{"formula": "FePt14Ga", "sg": "P4/mmm", "xc": "ML-DFT-r2SCAN", "cohesive energy [eV/atom]": 5.62}
{"formula": "Be13Si4Ag2Ge3Te12Se4", "sg": "Pm, #6", "xc": "ML-DFT-r2SCAN", "cohesive energy [eV/atom]": 3.56}
{"formula": "CsCdGdMo3O12", "sg": "P-1, #2", "xc": "ML-DFT-r2SCAN", "cohesive energy [eV/atom]": 5.53}
{"formula": "Sc5GeSb2", "sg": "Pnma", "xc": "ML-DFT-r2SCAN", "cohesive energy [eV/atom]": 4.61}
{"formula": "Ba2CdN2", "sg": "P21/m, #11", "xc": "ML-r²SCAN+rVV10", "cohesive energy [eV/atom]": 3.56}
{"formula": "La9Al6Co2Ni4", "sg": "P1", "xc": "ML-DFT-r2SCAN", "cohesive energy [eV/atom]": 4.42}
{"formula": "Zr8CoSi2", "sg": "Immm, #71", "xc": "ML-DFT-r2SCAN", "cohesive energy [eV/atom]": 5.76}
{"formula": "Ra2ScSbO6", "sg": "Fm-3m, #225", "xc": "ML-DFT-r2SCAN", "cohesive energy [eV/atom]": 5.53}
{"formula": "BiTiO3", "sg": "F-43m, #216", "xc": "ML-r²SCAN+rVV10", "cohesive energy [eV/atom]": 5.57}
{"formula": "YbO(OH)", "sg": "R3m", "xc": "ML-r²SCAN+rVV10", "cohesive energy [eV/atom]": 5.18}
{"formula": "Ba2Ti2IrRu2RhO14", "sg": "Fm-3m, #225", "xc": "ML-DFT-r2SCAN", "cohesive energy [eV/atom]": 5.64}
{"formula": "Sc10Ta2Mn9Cu3Ru12", "sg": "Fmmm, #69", "xc": "ML-DFT-r2SCAN", "cohesive energy [eV/atom]": 5.16}
{"formula": "Bi3Tl4Ta4O2", "sg": "I4/mmm, #139", "xc": "ML-DFT-r2SCAN", "cohesive energy [eV/atom]": 4.51}
{"formula": "BaPbNb2O7", "sg": "P21/c, #14", "xc": "ML-r²SCAN+rVV10", "cohesive energy [eV/atom]": 6.35}
{"formula": "Ba2Ti3O8", "sg": "P4bm, #100", "xc": "ML-DFT-r2SCAN", "cohesive energy [eV/atom]": 6.55}
{"formula": "Rb2BiZn", "sg": "R3m, #160", "xc": "ML-r²SCAN+rVV10", "cohesive energy [eV/atom]": 1.75}
{"formula": "Bi3TaO7", "sg": "C2221, #20", "xc": "ML-DFT-r2SCAN", "cohesive energy [eV/atom]": 5.04}
{"formula": "CaPt2Ge2", "sg": "P21/c, #14", "xc": "ML-DFT-r2SCAN", "cohesive energy [eV/atom]": 5.11}
{"formula": "PdTaAs", "sg": "Pmn21, #31", "xc": "ML-DFT-r2SCAN", "cohesive energy [eV/atom]": 5.41}
{"formula": "NiV2Se2Te4", "sg": "C2/m", "xc": "ML-r²SCAN+rVV10", "cohesive energy [eV/atom]": 3.79}
{"formula": "Ba6Ca6Y8V", "sg": "P31m", "xc": "ML-DFT-r2SCAN", "cohesive energy [eV/atom]": 2.86}
{"formula": "Np2Ge5", "sg": "Imma, #74", "xc": "ML-DFT-r2SCAN", "cohesive energy [eV/atom]": 4.41}
{"formula": "Sr2Bi2O2Te3", "sg": "C2/m", "xc": "ML-r²SCAN+rVV10", "cohesive energy [eV/atom]": 4.03}
{"formula": "Zn2Ir5SiB2", "sg": "P4/mbm", "xc": "ML-DFT-r2SCAN", "cohesive energy [eV/atom]": 5.97}
{"formula": "VSn15W3C6", "sg": "Fmmm, #69", "xc": "ML-DFT-r2SCAN", "cohesive energy [eV/atom]": 4.85}
{"formula": "Sr2Dy3Al3In5Pd4", "sg": "P-421m, #113", "xc": "ML-DFT-r2SCAN", "cohesive energy [eV/atom]": 3.98}
{"formula": "HfFe15CuNi19", "sg": "I4/mmm", "xc": "ML-DFT-r2SCAN", "cohesive energy [eV/atom]": 4.79}
{"formula": "SrTlO2F", "sg": "Imma", "xc": "ML-DFT-r2SCAN", "cohesive energy [eV/atom]": 4.25}
{"formula": "In4Ni4SbAs3", "sg": "P-43m, #215", "xc": "ML-DFT-r2SCAN", "cohesive energy [eV/atom]": 3.48}
{"formula": "In4AuAl", "sg": "C2/m", "xc": "ML-DFT-r2SCAN", "cohesive energy [eV/atom]": 2.81}
{"formula": "CaNiAuGe2", "sg": "I-4m2, #119", "xc": "ML-DFT-r2SCAN", "cohesive energy [eV/atom]": 4.06}
{"formula": "La2Ag4SnB3", "sg": "P-4m2, #115", "xc": "ML-DFT-r2SCAN", "cohesive energy [eV/atom]": 4.23}